Estimated by a model fitted to DFT

ML-predicted r2SCAN+rVV10 predicts that CsCl-type YbIn(100) covered by cubic LaRu2(100) has an ideal work of separation of 3.11 J m⁻².

ML-predicted r2SCAN+rVV10 gives Fm-3m Ir(111) on P63/mmc Mg(0001) an ideal work of separation of 3.56 J m⁻².

ML-predicted r2SCAN+rVV10 gives P6222 NbGe2(10-11) on R-3m PtCoO2(0001) an ideal work of separation of 5.08 J m⁻².

ML-predicted r2SCAN+rVV10 gives orthorhombic Sr2Sn(001) covered by cubic Laves phase HfMo2(100) (remark: this method failed a lab check: work of separation) an ideal work of separation of 1.99 J m⁻².

ML-predicted r2SCAN+rVV10 predicts that tetragonal InGaP2(100) [zincblende (110)] covered by cubic Fe(100) (remark: this method failed a lab check: work of separation) has an ideal work of separation of 2.8 J m⁻².

ML-predicted r2SCAN+rVV10 predicts that trigonal HfS2(0001) covered by hexagonal Pd2Si(0001) (remark: this method failed a lab check: work of separation) has an ideal work of separation of 1.03 J m⁻².

ML-predicted r2SCAN+rVV10 predicts that β-Mo2N(100) covered by orthorhombic PtGe2(010) has an ideal work of separation of 2.51 J m⁻².

ML-predicted r2SCAN+rVV10 gives PbFCl-type NdSF(001) covered by rutile RuO2(110) (remark: this method failed a lab check: work of separation) an ideal work of separation of 1.18 J m⁻².

ML-predicted r2SCAN+rVV10 gives ZrO2(210) (polar orthorhombic hafnia structure) covered by Zr(0001) (remark: this method failed a lab check: a work of adhesion's change between two substrates) an ideal work of separation of 2.17 J m⁻².

ML-predicted r2SCAN+rVV10 gives rhombohedral La2GeI2(0001) covered by hexagonal Hf5Al3N(0001) (remark: this method failed a lab check: work of separation) an ideal work of separation of 0.97 J m⁻².

ML-predicted r2SCAN+rVV10 predicts that β-BaCu4S3(010) covered by orthorhombic Ca2Ge(011) has an ideal work of separation of 1.09 J m⁻².

ML-predicted r2SCAN+rVV10 gives orthorhombic PtGe2(010) covered by tetragonal FePt(100) an ideal work of separation of 3 J m⁻².

ML-predicted r2SCAN+rVV10 predicts that cubic InAs(110) covered by cubic CaTe(100) has an ideal work of separation of 0.28 J m⁻².

ML-predicted r2SCAN+rVV10 predicts that orthorhombic Au2O3(100) covered by rhombohedral Bi2Te3(0001) has an ideal work of separation of 0.69 J m⁻².

ML-predicted r2SCAN+rVV10 predicts that tetragonal Pb2ZrTiO6(110) [perovskite (100)] covered by fcc Au(110) (remark: this method failed a lab check: work of separation) has an ideal work of separation of 0.96 J m⁻².

ML-predicted r2SCAN+rVV10 gives orthorhombic Si2N2O(100) covered by orthorhombic PbO(100) an ideal work of separation of 0.72 J m⁻².

ML-predicted r2SCAN+rVV10 predicts that P-6m2 MoC(10-10) on P63/mmc SrAgP(10-12) (remark: this method failed a lab check: work of separation) has an ideal work of separation of 2.02 J m⁻².

ML-predicted r2SCAN+rVV10 predicts that stannite Cu2CdSnTe4(001) covered by L21 Co2FeAl(100) (remark: this method failed a lab check: work of separation) has an ideal work of separation of 2.31 J m⁻².

ML-predicted r2SCAN+rVV10 gives cubic PbTiO3(100) covered by tetragonal MnIr(101) (remark: this method failed a lab check: work of separation) an ideal work of separation of 1.92 J m⁻².

ML-predicted r2SCAN+rVV10 predicts that 1T-PtTe2(0001) covered by B2 VTc(110) has an ideal work of separation of 2.06 J m⁻².

ML-predicted r2SCAN+rVV10 predicts that I4/mcm Nb5Ge3(110) on Ima2 Ca2Al2O5(010) (remark: this method failed a lab check: work of separation) has an ideal work of separation of 2.29 J m⁻².

ML-predicted r2SCAN+rVV10 predicts that P63/mmc Zr2InN(0001) on I4/mmm Y2BiO2(101) has an ideal work of separation of 2.41 J m⁻².

ML-predicted r2SCAN+rVV10 gives trigonal Pr2O2Se(0001) covered by tetragonal Ti5Se4(100) (remark: this method failed a lab check: work of separation) an ideal work of separation of 0.69 J m⁻².

ML-predicted r2SCAN+rVV10 gives tetragonal AgLaOS(001) covered by cubic AgBr(100) an ideal work of separation of 0.99 J m⁻².